Machine-learning estimates, not calculations

With ML-r²SCAN+rVV10, we obtain for the Pm-3m VRh3(110)/C2/m AlNbO4(110) interface (remark: this method failed a lab check: work of separation) a work of separation of 2 J/m².
With ML-r²SCAN+rVV10, we obtain for the Pnma Cr3C2(100)/Pnma SrZrO3(010) interface (remark: this method failed a lab check: work of separation) a work of separation of 2.3 J/m².
Calculations on the C2/c CaAl4O7(100)/Pm-3m SrMnO3(111) interface with ML-r²SCAN+rVV10 yield a work of separation of 1.9 J/m².
Calculations on Pm-3m HoRh(110) on R-3m BaGeF6(10-10) with ML-r²SCAN+rVV10 (remark: this method failed a lab check: work of separation) yield a work of separation of 1.2 J/m².
Calculations on I-42d AgGaTe2(101) on R-3m CuRhO2(10-14) with ML-r²SCAN+rVV10 yield a work of separation of 1.2 J/m².
With ML-r²SCAN+rVV10, we obtain for Fm-3m LaTe(100) on I41md TaP(103) a work of separation of 1.7 J/m².
With ML-r²SCAN+rVV10, we obtain for the Im-3m W(110)/Fm-3m LaMg3(100) interface a work of separation of 2.7 J/m².
Calculations on Pm-3m TbHg(110) on Fdd2 Y3Ge5(001) with ML-r²SCAN+rVV10 yield a work of separation of 1.9 J/m².
With ML-r²SCAN+rVV10, we obtain for the R-3 CaPdF6(11-20)/F-43m BeS(110) interface a work of separation of 1 J/m².
Calculations on P6/mmm ThNi2(10-11) on Fd-3m PrMg2(110) with ML-r²SCAN+rVV10 yield a work of separation of 2.5 J/m².
With ML-r²SCAN+rVV10, we obtain for R-3m Sb2Te2Se(0001) on R-3 YI3(0001) a work of separation of 0.2 J/m².